Machine-learning estimates, not calculations

LaLuO₃(001) with a SrNbO₃(100) overlayer was studied in surrogate r2SCAN+rVV10 (remark: this method failed a lab check: work of separation), where its work of separation equals 2.85 J/m².
Within surrogate r2SCAN+rVV10, Fm-3m NaI(100) on R-3m RbLaS2(10-14) is found to have a work of separation of 0.51 J/m².
the Si₂N₂O(010) (sinoite type)/Sn(100) interface was studied in surrogate r2SCAN+rVV10 (remark: this method failed its lab check), where its work of separation equals 1.12 J/m².
NiSb(0001) with a Ti₃Al(0001) overlayer was studied in surrogate r2SCAN+rVV10, where its work of separation equals 4.09 J/m².
Within surrogate r2SCAN+rVV10, RbAlF₄(100) with a VP(101̄0) overlayer (remark: this method failed a lab check: work of separation) is found to have a work of separation of 0.24 J/m².
Ba₃SnO(110) with a Tb(0001) overlayer was studied in surrogate r2SCAN+rVV10, where its work of separation equals 1.02 J/m².
Within surrogate r2SCAN+rVV10, PbS(111) with a La₂BiO₂(101) overlayer (remark: this method failed a lab check: work of separation) is found to have a work of separation of 0.94 J/m².
FePt(100) with a PmPo(100) overlayer was studied in surrogate r2SCAN+rVV10, where its work of separation equals 2.66 J/m².
IrGe(011) with an AlB2-type YSi₂(112̄0) overlayer was studied in surrogate r2SCAN+rVV10, where its work of separation equals 2.31 J/m².
Within surrogate r2SCAN+rVV10, Cs₂TeBr₆(100) with an Al(100) overlayer (remark: this method failed a lab check: work of separation) is found to have a work of separation of 0.21 J/m².
Cu₆Sn₅(100) with a CuAu₃(100) overlayer was studied in surrogate r2SCAN+rVV10, where its work of separation equals 2.37 J/m².
ZrMo₂O₈(201̄) with a Si(111) overlayer was studied in surrogate r2SCAN+rVV10, where its work of separation equals 1.94 J/m².
NiS(112̄0) with a Ni₃B(011) overlayer was studied in surrogate r2SCAN+rVV10, where its work of separation equals 2.55 J/m².
Within surrogate r2SCAN+rVV10, AlB2-type YSi₂(112̄0) with a Gd₂BiO₂(101) overlayer is found to have a work of separation of 1.25 J/m².
the MgF₂(101) (rutile type)/TiAl(101) interface was studied in surrogate r2SCAN+rVV10 (remark: this method failed a lab check: a work of adhesion's change between two substrates), where its work of separation equals 0.64 J/m².
Zr(101̄1) with a TaNi₂(001) overlayer was studied in surrogate r2SCAN+rVV10, where its work of separation equals 4.59 J/m².
Within surrogate r2SCAN+rVV10, PtGe(101) with a Cr₃C₂(001) overlayer is found to have a work of separation of 3.42 J/m².
Fd-3m ZrMo2(110) on R-3m Sr3P2O8(01-12) was studied in surrogate r2SCAN+rVV10 (remark: this method failed a lab check: work of separation), where its work of separation equals 1.63 J/m².
Within surrogate r2SCAN+rVV10, NaTlO₂(101̄4) with a Ni₃Si(100) overlayer (remark: this method failed a lab check: work of separation) is found to have a work of separation of 2.35 J/m².
Mo₃Ge(110) with a Hf₅Al₃N(101̄0) overlayer was studied in surrogate r2SCAN+rVV10, where its work of separation equals 4.34 J/m².
Within surrogate r2SCAN+rVV10, CaZnF₄(112) with an YH₂(111) overlayer (remark: this method failed a lab check: work of separation) is found to have a work of separation of 1.51 J/m².
FeGa₃(001) with a ScPdSb(100) overlayer was studied in surrogate r2SCAN+rVV10, where its work of separation equals 2.2 J/m².
Within surrogate r2SCAN+rVV10, Al(111) with a LiTl(100) overlayer is found to have a work of separation of 1.27 J/m².
Within surrogate r2SCAN+rVV10, OsAl₂(001) with a MoP(0001) overlayer (remark: this method failed a lab check: work of separation) is found to have a work of separation of 4.32 J/m².
Si₂N₂O(100) with a Fe(110) overlayer was studied in surrogate r2SCAN+rVV10 (remark: this method failed a lab check: work of separation), where its work of separation equals 2.67 J/m².
Within surrogate r2SCAN+rVV10, GaAs(110) with a Ba₃SnO(110) overlayer (remark: this method failed a lab check: work of separation) is found to have a work of separation of 0.96 J/m².
P4/mbm Nb3B2(100) on Cmcm SrSn(111) was studied in surrogate r2SCAN+rVV10, where its work of separation equals 2.29 J/m².
Within surrogate r2SCAN+rVV10, MnSb(101̄1) with a ScB₂(101̄1) overlayer is found to have a work of separation of 2.37 J/m².
La(111) on Zr-ended Zr2SnC(0001) (211 MAX structure) was studied in surrogate r2SCAN+rVV10 (remark: this method has passed no lab check, and failed one on pairs that react), where its work of separation equals 2.47 J/m².
Within surrogate r2SCAN+rVV10, the TiSi-terminated Ti₅Si₃(101̄1) (Mn5Si3 type)/Sb(0001) interface (remark: this method has passed no lab check, and failed one on pairs that react) is found to have a work of separation of 1.55 J/m².
Within surrogate r2SCAN+rVV10, Cu₂GeSe₃(010) with a monoclinic Al₂O₃(100) overlayer is found to have a work of separation of 0.27 J/m².
Fm-3m ThGe(100) on P63/mmc Mg(0001) was studied in surrogate r2SCAN+rVV10, where its work of separation equals 1.36 J/m².